Estimates, from a fitted model

Columns: ML-estimated bandgap [electron volts]; ML-estimated volume modulus [GPa]
Ga0.37Al0.098In0.53AsGe0.002 | 0.94 66
Cs3Ta2S9.9Se1.1 | 2.07 16.3
AsSBr | 2.40 14.5
SrMo2WO9 | 1.93 57
TaV0.05AgGe0.95O5 | 3.42 111
S2Ge0.67Si0.33 | 3.46 25.0
Cu12As3.3In0.7S13 | 1.64 51
Sr3Hf6Zr3Mo2N18 | 1.50 176
NbAs3O8 | 3.26 29.6
Sr3Tb2Cl2O5 | 5.09 78
Ca3Bi2Si3O12 | 3.82 91
Ag2S2O7 [C2/c] | 4.61 43.7
Sr2Ca(BO3)2 | 6.55 87
Ba0.97Sr0.03Be2N2 | 2.34 97
YbSb1.96As0.04S4 | 1.13 37.4
Cu0.03As1.94Se0.294Te2.646 | 0.72 34.4
GaSb0.04As0.96 | 1.26 72
Sb2Te2.77O0.23 | 0.36 36.9
NaBP2S6 | 3.33 19.0
Tm3Ge5N9O | 3.22 167
Cs2KLaBr6 | 5.32 13.5
Cs2NaTbCl5.88Br0.12 | 6.73 21.0
Gd2Na2MgPd4O12F2 | 1.70 118
RbCeCdSe3 | 2.32 26.0